Estimated by a model fitted to DFT

MnF2 (110)/Rb2S5 (001) interface / ML-predicted r²SCAN+rVV10 / work of separation: 0.54 J m⁻²
Zr2N2S (0001)/ZnCl2 (100) interface / ML-predicted r²SCAN+rVV10 / work of separation: 1.06 J m⁻²
V3B4 (001)/Zr (10-10) interface / ML-predicted r²SCAN+rVV10 / work of separation: 4.6 J m⁻²
Al (100)/BaCu2Se2 (001) interface / ML-predicted r²SCAN+rVV10 (remark: this method failed a lab check: work of separation) / work of separation: 1.74 J m⁻²
YPO4 (100) covered by Ag (001) / ML-predicted r²SCAN+rVV10 (remark: this method failed a lab check: a work of adhesion's change between two substrates) / work of separation: 0.68 J m⁻²
LaSn3 (110)/Al (110) interface / ML-predicted r²SCAN+rVV10 / work of separation: 1.44 J m⁻²
LaCuO3 (11-20)/HfIr3 (110) interface / ML-predicted r²SCAN+rVV10 / work of separation: 4.11 J m⁻²
LaMg2 (111)/Au (111) interface / ML-predicted r²SCAN+rVV10 / work of separation: 3 J m⁻²
Al (110)/YSe (100) interface / ML-predicted r²SCAN+rVV10 / work of separation: 1.14 J m⁻²
Pd (110)/RhTe (10-10) interface / ML-predicted r²SCAN+rVV10 / work of separation: 2.54 J m⁻²
AgMg(110) on Sr-ended SrVO3(001) (cubic perovskite structure) / ML-predicted r²SCAN+rVV10 (remark: this method has passed no lab check, and failed one on pairs that react) / work of separation: 0.98 J m⁻²
CaWO4 (001) covered by Ca (001) / ML-predicted r²SCAN+rVV10 (remark: this method failed a lab check: a work of adhesion's change between two substrates) / work of separation: 1.27 J m⁻²
Ti5Si4 (101)/Zr2Si (001) interface / ML-predicted r²SCAN+rVV10 / work of separation: 4.05 J m⁻²
Fm-3m Xe(100) on Pnnm OsSb2(010) / ML-predicted r²SCAN+rVV10 / work of separation: 0.21 J m⁻²
GdSb (100)/Pd4S (001) interface / ML-predicted r²SCAN+rVV10 / work of separation: 2.86 J m⁻²
CuAu3 (111)/RuAl (111) interface / ML-predicted r²SCAN+rVV10 / work of separation: 3.28 J m⁻²
FeB (110)/Mg (0001) interface / ML-predicted r²SCAN+rVV10 / work of separation: 1.77 J m⁻²
R-3 Pd20Te7(11-20) on Im-3m Li(110) / ML-predicted r²SCAN+rVV10 / work of separation: 2.32 J m⁻²
I4/mmm ZrAl3(001) on F-43m ZnS(110) / ML-predicted r²SCAN+rVV10 (remark: this method failed a lab check: work of separation) / work of separation: 1.1 J m⁻²
Pnma Ni2Si(100) on Pn-3m Ag2O(110) / ML-predicted r²SCAN+rVV10 (remark: this method failed a lab check: work of separation) / work of separation: 2.49 J m⁻²
Cu (110)/BaCO3 (001) interface / ML-predicted r²SCAN+rVV10 (remark: this method failed a lab check: work of separation) / work of separation: 0.5 J m⁻²
I-4 Zr3Te(100) on P4/nmm HfSiS(001) / ML-predicted r²SCAN+rVV10 / work of separation: 1.61 J m⁻²
LaTe (100)/Ni3P (110) interface / ML-predicted r²SCAN+rVV10 / work of separation: 1.9 J m⁻²
Mg2NF (001)/ZnGa2O4 (100) interface / ML-predicted r²SCAN+rVV10 / work of separation: 1.8 J m⁻²
VNi3 (101)/RbNdSe2 (0001) interface / ML-predicted r²SCAN+rVV10 (remark: this method failed a lab check: work of separation) / work of separation: 0.58 J m⁻²
Fm-3m Rh(110) on Cmcm ZrSi2(021) / ML-predicted r²SCAN+rVV10 / work of separation: 4.81 J m⁻²
HfMo2 (111)/CoSn (20-21) interface / ML-predicted r²SCAN+rVV10 / work of separation: 4 J m⁻²
P63/mcm Sc5Ge3(10-10) on P6/mmm YB2(11-20) / ML-predicted r²SCAN+rVV10 / work of separation: 2.73 J m⁻²
Pm-3m PrCd(111) on R3m MoS2(0001) / ML-predicted r²SCAN+rVV10 (remark: this method failed a lab check: work of separation) / work of separation: 1.38 J m⁻²
Pm-3m YAg(110) on P63mc AlN(11-20) / ML-predicted r²SCAN+rVV10 (remark: this method failed a lab check: work of separation) / work of separation: 1.71 J m⁻²
Na (110)/LaYO3 (100) interface / ML-predicted r²SCAN+rVV10 (remark: this method failed a lab check: work of separation) / work of separation: 0.65 J m⁻²
LiF (110) covered by Al (001) / ML-predicted r²SCAN+rVV10 (remark: this method failed a lab check: a work of adhesion's change between two substrates) / work of separation: 0.43 J m⁻²